These calculated values have been blurred a little, so none is exact.

Within approximate r2SCAN+rVV10 with HSE06 band edges, the VBO (HfSeS relative to PtTe2) for monolayer PtTe2 stacked on monolayer HfSeS (remark: unreliable, as it has next to no gap; this method failed a lab check: barrier for holes) comes to -1.34 eV.
The approximate r²SCAN value of the energy barrier for migration within the (0 0 1) plane for Ni_i migration in MoS2 (molybdenum disulfide) (P63/mmc, no. 194, bulk 2H, q = 0) is 1.01 eV.
Within the approximate r²SCAN approximation, the upper-bound migration energy E_m parallel to the (1 0 0) plane for As_i migration in Ga2O3 (gallium oxide) (C2/m, no. 12, β-phase, q = +3) takes the value 1.7 eV.
The approximate HSE06 result for the barrier to long-range migration in three dimensions of K_i migration in Si (silicon) (Fd-3m, no. 227, diamond-cubic, q = +1) is about 0.78 eV.
Property: CBO (MoSi2N4 relative to Mo0.5W0.5Se2); system: monolayer MoSi2N4 stacked on monolayer W0.5Mo0.5Se2; approximate r2SCAN+rVV10 with HSE06 band edges value: about -0.28 eV.
With approximate HSE06, the charge-state transition level (-2/-1) referenced to the VBM for substitutional vanadium on the Si site adjacent to substitutional Ga on the Si site in 4H-silicon carbide is 2.28 eV.
Note on monolayer HfNI stacked on monolayer HfS2 (remark: this method failed a lab check: barrier for holes): VBO (HfS2 relative to HfNI) with approximate r2SCAN+rVV10 with HSE06 band edges is about -1.79 eV.
The approximate r2SCAN with HSE06 band edges value of the barrier height Φ_Bn for a MoNi4/AlN (10-10) Schottky junction (remark: this method failed its lab check) is 3.45 eV.
The approximate HSE06 functional places the metastable charge-state transition level (0/+1) under the CBM for a P monovacancy adjacent to substitutional Mg on the In site in cubic indium phosphide (F-43m, no. 216) at 0.74 eV.
[approximate r2SCAN+rVV10 with HSE06 band edges] The CBO (Mo0.25W0.75S2 relative to MoSeS) for monolayer W0.75Mo0.25S2 stacked on monolayer MoSeS is 0.5 eV.
The approximate r2SCAN+rVV10 functional places the work of separation for a hexagonal Si3N4 (0001)/CeO2 (111) junction at 2.90 J/m^2.
Within the approximate r²SCAN approximation, the upper-bound migration barrier for 3D percolation for V_Ti-mediated Pd_Ti diffusion in Ti (titanium) (P63/mmc, no. 194, hcp) takes the value 0.7 eV.
The short answer is that the approximate r2SCAN+rVV10 with HSE06 band edges VBO (BaSe3 relative to CdS) for BaSe3 (100) on top of hexagonal CdS (0001)A is about -0.02 eV.
According to approximate HSE06 + SOC, the VBO (Si0.4375Ge0.5625 relative to Si0.6875Ge0.3125) for the Ge0.5625Si0.4375/Ge0.3125Si0.6875 heterojunction, (001) orientation, at the in-plane lattice constant of Si equals about -0.09 eV.
The table lists the approximate r²SCAN energy barrier for migration within the (0 0 1) plane for Cr_i migration in SnO (tin monoxide) (P4/nmm, no. 129, tetragonal, q = +1, unpaired electrons: 3) (remark: If the spin changes on the way, to 5 unpaired electrons, the barrier in r2SCAN could be as low as 1.24 eV; If the spin changes on the way, to 5 unpaired electrons, the barrier in HSE06 could be as low as 1.06 eV) as 2.0 eV.
The predicted unrelaxed work of adhesion for monolayer SnSe on Rh(100) (remark: the sheet didn't stay whole), using approximate r2SCAN+rVV10, is about 2.98 J/m^2.
Approximate r2SCAN+rVV10 puts the work of separation for a Cu2HgSiTe4 (001)/PbSe (100) junction at 0.65 J/m^2.
